These calculated values have been blurred a little, so none is exact.

Estimated free energy of solute segregation to grain boundaries for the Cr impurity in Ru at T = 450 K (approximate r2SCAN): about -0.19 eV.
Entry for the P impurity in Au at T = 450 K: approximate r2SCAN free energy of solute segregation to grain boundaries = about -0.47 eV.
At the approximate r2SCAN level, the free energy of solute segregation to grain boundaries for the Ru impurity in Mo at T = 650 K is -1.15 eV.
As for Ni in Ti at 550 K, the free energy of solute segregation to grain boundaries with approximate r2SCAN comes out at -0.56 eV.
In approximate r2SCAN, the free energy of solute segregation to grain boundaries associated with the Pd impurity in Pt at T = 650 K is about -0.38 eV.
Q: What is the approximate r2SCAN free energy of solute segregation to grain boundaries for the Zn impurity in Co at T = 550 K? A: about -0.4 eV.
Result for the I impurity in Ta at T = 650 K, approximate r2SCAN level, free energy of solute segregation to grain boundaries: -1.33 eV.
Method: approximate r2SCAN; property: free energy of solute segregation to grain boundaries; structure: the Ga impurity in Co at T = 750 K; value: -0.03 eV.
Approximate r2SCAN puts the free energy of solute segregation to grain boundaries for the F impurity in Mo at T = 600 K at -3.21 eV.
[approximate r2SCAN] The free energy of solute segregation to grain boundaries for O in Ir at 800 K is about -1.3 eV.
